Estimates for ideal, clean interfaces

* I4/mmm Pt2Si(100) on Ia-3 La2O3(110): ML-estimated r2SCAN+rVV10 (remark: this method failed a lab check: work of separation) work per unit area to separate the interface into two free surfaces 1.43 J/m^2
* Be (0001) bonded to CrB-structured NbB (111): ML-estimated r2SCAN+rVV10 (remark: this method has passed no lab check, and failed one on pairs that react) reversible work per unit area to separate the interface into two free surfaces 3.67 J/m^2
* Fm-3m Pd(100) on C2/c NdB3O6(10-1): ML-estimated r2SCAN+rVV10 (remark: this method failed a lab check: work of separation) work per unit area to separate the interface into two free surfaces 0.89 J/m^2
* hexagonal MnTe (101̄0)/cubic CaS (100) junction: ML-estimated r2SCAN+rVV10 work per unit area to separate the interface into two free surfaces 0.31 J/m^2
* B2 TiRe (110)/cubic MgSe (100) junction: ML-estimated r2SCAN+rVV10 (remark: this method failed a lab check: work of separation) work per unit area to separate the interface into two free surfaces 1.76 J/m^2
* CuPd(110) on C-ended WC(0001) (tungsten carbide structure): ML-estimated r2SCAN+rVV10 (remark: this method has passed no lab check, and failed one on pairs that react) reversible work per unit area to separate the interface into two free surfaces 4.38 J/m^2
* P63/mmc VP(10-10) on P-6m2 WN(10-12): ML-estimated r2SCAN+rVV10 work per unit area to separate the interface into two free surfaces 3.59 J/m^2
* Fm-3m ThGe(100) on F-43m GaN(110): ML-estimated r2SCAN+rVV10 (remark: this method failed a lab check: work of separation) work per unit area to separate the interface into two free surfaces 1.86 J/m^2
* P63/mmc NiSb(10-10) on Pnma Sb2S3(101): ML-estimated r2SCAN+rVV10 (remark: this method failed a lab check: work of separation) work per unit area to separate the interface into two free surfaces 0.59 J/m^2
* hexagonal CdS (0001)A/trigonal SrZn₂P₂ (0001) junction: ML-estimated r2SCAN+rVV10 work per unit area to separate the interface into two free surfaces 0.73 J/m^2
* hexagonal FeSn (0001)/hexagonal Ti (0001) junction: ML-estimated r2SCAN+rVV10 work per unit area to separate the interface into two free surfaces 4.31 J/m^2
* hexagonal Mg (0001)/tetragonal Nb₃B₂ (100) junction: ML-estimated r2SCAN+rVV10 work per unit area to separate the interface into two free surfaces 2.37 J/m^2
* rutile IrO₂ (110)/hexagonal Sc₂O₂S (0001) junction: ML-estimated r2SCAN+rVV10 (remark: this method failed a lab check: work of separation) work per unit area to separate the interface into two free surfaces 1.13 J/m^2
* P63/mmc AuSn(10-10) on Pm-3m VTc(110): ML-estimated r2SCAN+rVV10 work per unit area to separate the interface into two free surfaces 2.81 J/m^2
* C15 HfMo₂ (111)/rhombohedral Sb₂TeSe₂ (0001) junction: ML-estimated r2SCAN+rVV10 (remark: this method failed a lab check: work of separation) work per unit area to separate the interface into two free surfaces 3.14 J/m^2
* tetragonal ZnGa₂Se₄ (100)/hexagonal GaN (112̄0) junction: ML-estimated r2SCAN+rVV10 work per unit area to separate the interface into two free surfaces 0.42 J/m^2
* orthorhombic Fe₃Al₂Si₄ (010)/cubic LaPb₃ (100) junction: ML-estimated r2SCAN+rVV10 work per unit area to separate the interface into two free surfaces 2.04 J/m^2
* cubic LaPd₃ (111)/NaTl-type LiGa (100) junction: ML-estimated r2SCAN+rVV10 work per unit area to separate the interface into two free surfaces 2.03 J/m^2
* tetragonal MoSi₂ (101)/rhombohedral RbTbSe₂ (101̄1) junction: ML-estimated r2SCAN+rVV10 (remark: this method failed a lab check: work of separation) work per unit area to separate the interface into two free surfaces 0.75 J/m^2
* I4/mmm ZrAl3(001) on P6/mmm SrAg5(0001): ML-estimated r2SCAN+rVV10 work per unit area to separate the interface into two free surfaces 2.32 J/m^2
* Pb (111) bonded to CoO-terminated delafossite-structured PtCoO₂ (011̄1): ML-estimated r2SCAN+rVV10 (remark: this method has passed no lab check, and failed one on pairs that react) reversible work per unit area to separate the interface into two free surfaces 1.67 J/m^2
* tetragonal ScVO₄ (101)/tetragonal BAsO₄ (100) junction: ML-estimated r2SCAN+rVV10 work per unit area to separate the interface into two free surfaces 0.5 J/m^2
* α-Mg₃Sb₂ (011̄1)/cubic Li₂Te (111) junction: ML-estimated r2SCAN+rVV10 work per unit area to separate the interface into two free surfaces 0.32 J/m^2
* L12 CuAu₃ (100)/trigonal CaMg₂Sb₂ (0001) junction: ML-estimated r2SCAN+rVV10 (remark: this method failed a lab check: work of separation) work per unit area to separate the interface into two free surfaces 1.68 J/m^2
* Pm-3m Na3OCl(110) on I-42d CuInS2(110): ML-estimated r2SCAN+rVV10 work per unit area to separate the interface into two free surfaces 0.7 J/m^2
* Pm-3n Nb3Sn(100) on F-43m CdS(100): ML-estimated r2SCAN+rVV10 (remark: this method failed a lab check: work of separation) work per unit area to separate the interface into two free surfaces 2.1 J/m^2
* tetragonal InGaP₂ (001) [zincblende (100)]/cubic MgSe (100) junction: ML-estimated r2SCAN+rVV10 work per unit area to separate the interface into two free surfaces 0.87 J/m^2
* tetragonal ZrH₂ (101)/tetragonal WB (112) junction: ML-estimated r2SCAN+rVV10 work per unit area to separate the interface into two free surfaces 2.86 J/m^2
* tetragonal Sn (110)/tetragonal Ti₅Si₄ (100) junction: ML-estimated r2SCAN+rVV10 work per unit area to separate the interface into two free surfaces 2.38 J/m^2
* Fd-3m Bi2Ru2O7(111) on P21/c NdPO4(001): ML-estimated r2SCAN+rVV10 (remark: this method failed a lab check: work of separation) work per unit area to separate the interface into two free surfaces 1.14 J/m^2
* P42/mnm MoO2(101) on I-42d ZnSnSb2(110): ML-estimated r2SCAN+rVV10 (remark: this method failed a lab check: work of separation) work per unit area to separate the interface into two free surfaces 1.04 J/m^2
* P63/mmc RhTe(10-10) on P63/mmc TiSe(10-10): ML-estimated r2SCAN+rVV10 work per unit area to separate the interface into two free surfaces 0.46 J/m^2